Crystal & Space group & Case & Method & Remark & Result \\
\hline
a-Al$_{2}$O$_{3}$ with a crystalline Ti$_{3}$ReC$_{4}$ metal gate & - & - & ML-r²SCAN & a learned potential made the glass & work of separation W$_{sep}$ without relaxation 1.02 J/m² \\
tetragonal ZnGa$_{2}$Te$_{4}$ (100) grown on SiO$_{2}$ (100) [P4$_{1}$2$_{1}$2] & - & - & ML-r²SCAN+rVV10 & this method failed a lab check & work of separation (WoS) 1.30 J/m² \\
ZnCd2HgTe4 & P-3m1 & Cd on Te's site & ML-r²SCAN+rVV10 with HSE06 band edges & further charges may be stable & (-/0) defect level above the top of the valence band 1.00 eV \\
Sc6WO12 & R-3 & Cl on O's site & ML-r²SCAN with HSE06 band edges & further charges may be stable & (0/+) defect level above the top of the valence band 3.76 eV \\
fcc Pt (111) grown on trigonal TiSe$_{2}$ (0001) & - & - & ML-r²SCAN+rVV10 & this method failed a lab check & work of separation (WoS) 1.25 J/m² \\
Sc4Ga2NiTe4S6 & Pmc21 & (110) surface & ML-r²SCAN & - & E$_{surf}$ 0.39 J/m² \\
TiPr$_{3}$N$_{4}$ & P2/c & neutral V$_{N}$ center, N-rich growth conditions & ML-r²SCAN+rVV10 & - & E$_{f}$ 3.25 eV \\
K2Cr4O13 & P21/c & - & ML-r²SCAN & - & heat of formation -1.85 eV atom⁻¹ \\